A fitted model's guesses for materials that may not exist:

NaV(SO4)F2 [Pccn] (at 300 K) was studied in ML-r2SCAN+U, where its percent of heat-carrying phonon scattering due to four-phonon processes equals 25.7.

Within ML-r2SCAN+rVV10, PtAuF6 [P-1, triclinic] (at 300 K) is found to have a percent of heat-carrying phonon scattering due to four-phonon processes of 18.8.

Ca2InAlO5 [Cmc2_1, orthorhombic] (at 300 K) was studied in ML-DFT (r2SCAN), where its percent of heat-carrying phonon scattering due to four-phonon processes equals 8.5.

Within ML-r2SCAN+U, Sr2CoO2Cl2 [I4/mmm, tetragonal] (at 300 K) is found to have a percent of heat-carrying phonon scattering due to four-phonon processes of 10.7.

Within ML-DFT (r2SCAN), In2Ge2S7 [Fd-3m, cubic] (at 300 K) is found to have a percent of heat-carrying phonon scattering due to four-phonon processes of 9.9.

Within ML-DFT (r2SCAN), Pb2MgMoO6 [Pnma, orthorhombic] (at 300 K) is found to have a percent of heat-carrying phonon scattering due to four-phonon processes of 19.0.

Mn2CrTaS6 [R3, rhombohedral] (at 300 K) was studied in ML-r2SCAN+U, where its percent of heat-carrying phonon scattering due to four-phonon processes equals 5.51.

Ce2ScInO7 [Cc, monoclinic] (at 300 K) was studied in ML-DFT (r2SCAN), where its percent of heat-carrying phonon scattering due to four-phonon processes equals 5.9.

Within ML-DFT (r2SCAN), Li2In2SiSe6 [Cc, monoclinic] (at 300 K) is found to have a percent of heat-carrying phonon scattering due to four-phonon processes of 10.3.

Y3Sc9In8N20 [P-1, triclinic] (at 300 K) was studied in ML-DFT (r2SCAN), where its percent of heat-carrying phonon scattering due to four-phonon processes equals 7.6.

Sr3YRhO6 [R-3c] (at 300 K) was studied in ML-DFT (r2SCAN), where its percent of heat-carrying phonon scattering due to four-phonon processes equals 4.85.

Within ML-r2SCAN+rVV10, Cs2U2S5 [Cmce, orthorhombic] (at 300 K) is found to have a percent of heat-carrying phonon scattering due to four-phonon processes of 7.2.

Within ML-DFT (r2SCAN), Pb2MgTeO6 [C2/c, monoclinic] (at 300 K) is found to have a percent of heat-carrying phonon scattering due to four-phonon processes of 16.8.

GeAsSe3 [R-3] (at 300 K) was studied in ML-r2SCAN+rVV10, where its percent of heat-carrying phonon scattering due to four-phonon processes equals 10.7.

MoO(SiO4) [P-1, triclinic] (at 300 K) was studied in ML-r2SCAN+U, where its percent of heat-carrying phonon scattering due to four-phonon processes equals 13.0.

K2NaFeO3 [P4/mbm, tetragonal] (at 300 K) was studied in ML-r2SCAN+U, where its percent of heat-carrying phonon scattering due to four-phonon processes equals 19.9.

ZnVO3Br [Pnma, orthorhombic] (at 300 K) was studied in ML-DFT (r2SCAN), where its percent of heat-carrying phonon scattering due to four-phonon processes equals 20.1.

Ca3In2As4 [C2/c, monoclinic] (at 300 K) was studied in ML-r2SCAN+rVV10, where its percent of heat-carrying phonon scattering due to four-phonon processes equals 15.3.

CsGdF4 [P2_1/m, monoclinic] (at 300 K) was studied in ML-DFT (r2SCAN), where its percent of heat-carrying phonon scattering due to four-phonon processes equals 12.2.

Within ML-DFT (r2SCAN), Yb2Si2O7 (YbDS) [Fd-3m, cubic] (at 300 K) is found to have a percent of heat-carrying phonon scattering due to four-phonon processes of 5.40.

Within ML-r2SCAN+U, Ba2FeSbO6 [Fm-3m, cubic] (at 300 K) is found to have a percent of heat-carrying phonon scattering due to four-phonon processes of 6.9.

EuInTeO6 [P-31c] (at 300 K) was studied in ML-DFT (r2SCAN), where its percent of heat-carrying phonon scattering due to four-phonon processes equals 3.97.

Within ML-r2SCAN+rVV10, K2Sr8Mg2Cu4Si2Te17 [P1, triclinic] (at 300 K) is found to have a percent of heat-carrying phonon scattering due to four-phonon processes of 11.9.

okayamalite (Ca2SiB2O7) (at 300 K) was studied in ML-DFT (r2SCAN), where its percent of heat-carrying phonon scattering due to four-phonon processes equals 3.69.